Estimated by a model fitted to DFT

bixbyite In2O3 (Ia-3), vacancy of O next to interstitial K / surrogate hybrid DFT (HSE06) / binding energy (positive if they attract) (v_O(+1) + K_i(+1) + e⁻ → v_O–K_i(+1)) -0.03 eV
zincblende gallium arsenide, migration of the hafnium interstitial, singly positive / ML-estimated hybrid DFT (HSE06) / migration barrier 2.03 eV
wurtzite aluminum nitride (P6₃mc), complex formed by substitutional scandium on the aluminum site and substitutional calcium on the aluminum site (Sc_Al–Ca_Al) / estimated hybrid DFT (HSE06) / binding energy (positive if they attract) (Fermi level at mid-gap) -0.04 eV
4H-silicon carbide, migration of the Zr_Si–V_Si pair, singly negative / estimated DFT (r2SCAN) / migration barrier 3.82 eV
bulk 2H-tungsten disulfide, migration of the phosphorus interstitial, singly negative / ML-DFT (r2SCAN) / migration barrier 1 eV
alpha-Al2O3 (R-3c), S on O's site next to interstitial Li / ML-predicted hybrid DFT (HSE06) (remark: shallow levels aren't counted) / transition level above valence band (+3/+2) 1.31 eV
baddeleyite-type hafnium oxide, complex formed by an interstitial manganese atom and substitutional iron on the hafnium site (Mnᵢ–Fe_Hf) / estimated hybrid DFT (HSE06) / binding energy (positive if they attract) (Fe_Hf(-2) + Mn_i(0) → Fe_Hf–Mn_i(-2)) 0.75 eV
HfSiO4 (I41/amd), interstitial Mn next to interstitial Ni / estimated hybrid DFT (HSE06) / binding energy (positive if they attract) (Mn_i(-1) + Ni_i(0) → Mn_i–Ni_i(-1)) 0.8 eV
zincblende zinc telluride, migration of the Hf_Zn–V_Zn pair, doubly negative / ML-estimated DFT (r2SCAN) / migration barrier 1.53 eV
wurtzite gallium nitride, complex formed by substitutional cadmium on the gallium site and substitutional arsenic on the gallium site (Cd_Ga–As_Ga) / estimated hybrid DFT (HSE06) (remark: shallow levels aren't counted) / transition level below conduction band (+1/-1) 0.26 eV
rhombohedral lanthanum aluminate, migration of the bromine interstitial, singly positive / surrogate hybrid DFT (HSE06) / migration barrier 1.64 eV
monoclinic gallium oxide, complex formed by an oxygen interstitial and the gallium vacancy (Oᵢ–V_Ga) / ML-predicted hybrid DFT (HSE06) / binding energy (positive if they attract) (v_Ga(+1) + O_i(0) → v_Ga–O_i(+1)) 2.24 eV
zincblende gallium phosphide, complex formed by substitutional yttrium on the gallium site and substitutional beryllium on the gallium site (Y_Ga–Be_Ga) / ML-hybrid DFT (HSE06) / binding energy (positive if they attract) (Fermi level at the valence band's top) 0.15 eV
β-silicon nitride, migration of the rhenium interstitial, net charge 0 / ML-estimated DFT (r2SCAN) / migration barrier 1.04 eV
rutile germanium dioxide (P4₂/mnm), complex formed by substitutional carbon on the oxygen site and substitutional carbon on the oxygen site (C_O–C_O) / ML-hybrid DFT (HSE06) (remark: shallow levels aren't counted) / transition level above valence band (+5/+4) 0.38 eV
wurtzite zinc(II) oxide, Zn-site B next to Zn-site Li / estimated hybrid DFT (HSE06) / binding energy (positive if they attract) (B_Zn(+1) + Li_Zn(-1) → B_Zn–Li_Zn(0)) 0.63 eV
ordered zincblende SiGe, migration of the sulfur interstitial, doubly negative / surrogate hybrid DFT (HSE06) / migration barrier 1.3 eV
2H-molybdenum disulfide, complex formed by an interstitial hydrogen atom and an interstitial carbon atom (Hᵢ–Cᵢ) / ML-hybrid DFT (HSE06) / binding energy (positive if they attract) (Fermi level at mid-gap) 1.93 eV
alpha-quartz SiO2 (P3221), Ca on Si's site next to interstitial K / estimated hybrid DFT (HSE06) / binding energy (positive if they attract) (Ca_Si(0) + K_i(+1) → Ca_Si–K_i(+1)) 1.56 eV
zincblende cadmium telluride, complex formed by substitutional phosphorus on the cadmium site and substitutional silver on the cadmium site (P_Cd–Ag_Cd) / ML-predicted hybrid DFT (HSE06) / binding energy (positive if they attract) (Ag_Cd(-1) + P_Cd(+1) → Ag_Cd–P_Cd(0)) 0.41 eV
diamond cubic Si (Fd-3m), interstitial F next to interstitial Fe / ML-hybrid DFT (HSE06) / binding energy (positive if they attract) (F_i(+1) + Fe_i(+1) → F_i–Fe_i(+2)) -0.18 eV
diamond-cubic germanium (Fd3̄m), complex formed by an interstitial lithium atom and gold at a substitutional site (Liᵢ–Au_Ge) / ML-estimated hybrid DFT (HSE06) / binding energy (positive if they attract) (Fermi level at the conduction band's bottom) 0.82 eV
rutile TiO2 (P42/mnm), F on O's site next to Mg on Ti's site / surrogate hybrid DFT (HSE06) / binding energy (positive if they attract) (between neutral defects) 2.84 eV
zincblende aluminum arsenide, complex formed by an interstitial manganese atom and an aluminum interstitial (Mnᵢ–Alᵢ) / ML-estimated hybrid DFT (HSE06) / binding energy (positive if they attract) (Fermi level at the conduction band's bottom) 0.75 eV
cubic Y2O3 (Ia-3), Cu on Y's site next to F on O's site / ML-estimated hybrid DFT (HSE06) / binding energy (positive if they attract) (Cu_Y(-2) + F_O(+1) → Cu_Y–F_O(-1)) 1.23 eV
monoclinic InGaZnO₄ (IGZO) (P2/m), complex formed by an interstitial fluorine atom and substitutional arsenic on the zinc site (Fᵢ–As_Zn), atomically ordered alloy / surrogate hybrid DFT (HSE06) / binding energy (positive if they attract) (between neutral defects) 2.75 eV
fluorite-type calcium fluoride, migration of the Ta_Ca–V_Ca pair, singly positive / ML-DFT (r2SCAN) / migration barrier 3.18 eV
Si2N2O (Cmc21), Mg on Si's site next to Y on Si's site / ML-hybrid DFT (HSE06) (remark: shallow levels aren't counted) / transition level above valence band (+2/+1) 0.01 eV
h-boron nitride, complex formed by an interstitial sodium atom and substitutional zirconium on the boron site (Naᵢ–Zr_B) / surrogate hybrid DFT (HSE06) (remark: shallow levels aren't counted) / transition level above valence band (0/-1) 5.54 eV
tetragonal zirconia, migration of the iron interstitial, net charge 0 / ML-predicted hybrid DFT (HSE06) / migration barrier 1.37 eV
rocksalt magnesium oxide, migration of the antimony interstitial, triply positive / surrogate hybrid DFT (HSE06) / migration barrier 2.26 eV
monoclinic HfZrO₄ (HZO) (Pc), complex formed by substitutional gallium on the zirconium site and substitutional calcium on the hafnium site (Ga_Zr–Ca_Hf), atomically ordered alloy / ML-estimated hybrid DFT (HSE06) (remark: shallow levels aren't counted) / transition level above valence band (+1/0) 0.74 eV